Predictions of a model fitted to DFT for known or invented materials.

With ML-r2SCAN+rVV10, we obtain for the HfTe<sub>2</sub>–monolayer HfS<sub>2</sub> interface a work per unit area to rigidly separate the interface of 0.22 J m⁻².
Calculations on a MgFeAs<sub>2</sub>O<sub>7</sub>(10-1) slab (P2<sub>1</sub>/c) with ML-r2SCAN+U+rVV10 yield an E<sub>surf</sub> of 0.83 J m⁻².
Calculations on the GaAs<sub>1−x</sub>Sb<sub>x</sub> (x = 0.5625)/AlSb heterojunction, (110) orientation, at the in-plane lattice constant of InP with ML-HSE06 + spin-orbit coupling (remark: this method failed a lab check) yield an electron barrier from GaAs<sub>0.4375</sub>Sb<sub>0.5625</sub> into AlSb of 0.19 eV.
With ML-r2SCAN with HSE06 band edges, we obtain for Si on Ga's site in Ga2GeO5 (Cmcm) (remark: further charges may be stable) a transition level ε(1+/0) measured from the VBM of 4.59 eV.
Calculations on a K<sub>3</sub>PO<sub>3</sub>Te(100) slab (Cm) with ML-DFT-r2SCAN yield an E<sub>surf</sub> of 0.23 J m⁻².
Calculations on the Ag(001)–B-ended CuAl2-structured Mo<sub>2</sub>B(001) interface with ML-r2SCAN+rVV10 (remark: this method failed a lab check) yield a W<sub>sep</sub> of 2.44 J m⁻².
With ML-DFT-r2SCAN, we obtain for La<sub>3</sub>O<sub>2</sub>Se<sub>2</sub> (C2/m) (remark: without LO-TO splitting) a highest phonon wavenumber at q = 0 (without LO–TO splitting) of 403 1/cm.
Calculations on the rhombohedral MoS<sub>2</sub>(0001)/tetragonal Dy<sub>2</sub>O<sub>2</sub>Te(103) interface with ML-r2SCAN+rVV10 (remark: this method failed a lab check) yield a W<sub>sep</sub> of 0.52 J m⁻².
With ML-r2SCAN+rVV10, we obtain for NiAl(110) on Al-ended Ti2AlC(0001) (211 MAX structure) (remark: this method failed a lab check) a W<sub>sep</sub> of 2.91 J m⁻².
With ML-DFT-r2SCAN, we obtain for amorphous In85As15 oxide (remark: a learned potential made the glass) a static dielectric constant ε<sub>0</sub> of 15.3.
With ML-DFT-r2SCAN, we obtain for Ag<sub>40</sub>ZrSi<sub>7</sub>O<sub>32</sub> (Cm) (remark: without LO-TO splitting) a highest phonon wavenumber at q = 0 (without LO–TO splitting) of 921 1/cm.
With ML-DD-r2SCANH with spin-orbit coupling, we obtain for C11H12F2O4 (C2) a predicted energy band gap of 7.36 eV.
Calculations on a neutral S vacancy in VMo3S4 (P-1) (S-rich) with ML-r2SCAN+rVV10 yield a ΔE<sub>f</sub> of 3.56 eV.
With ML-DFT-r2SCAN, we obtain for Mn8Si2Po3Se (I4/mmm) a conduction-band effective mass of 1.08 m_e.
With ML-DD-RSH-CAM with spin-orbit coupling, we obtain for Rb<sub>3</sub>VTeSe<sub>3</sub> (Pnma) a predicted energy band gap of 2.70 eV.
With ML-DFT-r2SCAN, we obtain for a neutral Ba vacancy in BaPtMg (Pnma) (Ba-rich) a ΔE<sub>f</sub> of 1.89 eV.
Calculations on Lu<sub>5</sub>Si<sub>3</sub> on a ZnS(001) substrate with ML-DFT-r2SCAN yield an energy per unit interface area of -1.12 J m⁻².
With ML-PBEsol+U, we obtain for SrMg<sub>2</sub>NiO<sub>4</sub> (C2/m) an ε<sub>∞</sub> of 4.19.
Calculations on the (11-20) surface of CdHf(SeO4)3 (R3c) (from the bulk band edges) with ML-DFT-r2SCAN yield a VBM depth below vacuum of 9.79 eV.
With ML-r2SCAN+rVV10, we obtain for melt-quenched amorphous Ge–As–Te–Se (30 at.% Ge, 23 at.% As, 5 at.% Te and 42 at.% Se) (remark: a learned potential made the glass) a formation energy per atom (E<sub>form</sub>) of -0.07 eV per atom.
With ML-DFT-HSE06, we obtain for C<sub>4</sub>H<sub>17</sub>N<sub>8</sub>O<sub>4</sub>PCr<sub>2</sub> (P-1) a predicted energy band gap of 4.00 eV.
Calculations on YPt3Zn (P4mm) with ML-DFT-r2SCAN yield a r2SCAN plasma frequency of 4.60 eV.
With ML-DFT-HSE06, we obtain for MoRhAs (Pnma) a predicted energy band gap of 0.00 eV.
With ML-DFT-r2SCAN, we obtain for a dilute Ga solute in Zr (P6/mmm) a ΔH<sub>sol</sub> (elemental solute reference) of -0.85 eV.
Calculations on the PbHf<sub>x</sub>Ge<sub>1−x</sub>O<sub>3</sub> (x = 0.75)/LaAl<sub>x</sub>In<sub>1−x</sub>O<sub>3</sub> (x = 0.5) heterojunction, (001) orientation, at the in-plane lattice constant of SrTiO<sub>3</sub> with an ML model of a dielectric-dependent hybrid + spin-orbit coupling (remark: this method failed a lab check) yield a hole barrier from PbHf<sub>0.75</sub>Ge<sub>0.25</sub>O<sub>3</sub> into LaAl<sub>0.5</sub>In<sub>0.5</sub>O<sub>3</sub> of 1.01 eV.
With ML-DFT-HSE06, we obtain for the (001) surface of Ca4HgCl8 (C2/m) (from the bulk band edges) a VBM depth below vacuum of 7.11 eV.
With ML-DFT-r2SCAN, we obtain for CoPO<sub>4</sub> (Cmcm) (remark: without LO-TO splitting) a highest phonon wavenumber at q = 0 (without LO–TO splitting) of 1139 1/cm.
Calculations on Ba<sub>2</sub>Al(SO<sub>4</sub>)<sub>2</sub>ClF<sub>2</sub>·4H<sub>2</sub>O (I4/m) with ML-DFT-r2SCAN yield a static dielectric constant κ of 7.6.
Calculations on melt-quenched amorphous TaTiZnGeO<sub>x</sub> (Ta:Ti:Zn:Ge = 62:16:13:9) with ML-r2SCAN+rVV10 (remark: a learned potential made the glass) yield a Young's modulus (Y) of 93 GPa.
Calculations on Mn vacancy in MnScZrN3 (R3m) with ML-r2SCAN with HSE06 band edges (remark: further charges may be stable) yield a transition level ε(0/1-) measured from the VBM of 0.43 eV.
With ML-r2SCAN+rVV10, we obtain for the tetragonal BPO<sub>4</sub>(100)/hexagonal Ti(0001) interface (remark: this method failed a lab check) a W<sub>sep</sub> of 2.51 J m⁻².
Calculations on SiB<sub>2</sub>O<sub>5</sub> (P2<sub>1</sub>) with ML-DFT-HSE06 yield a predicted energy band gap of 8.14 eV.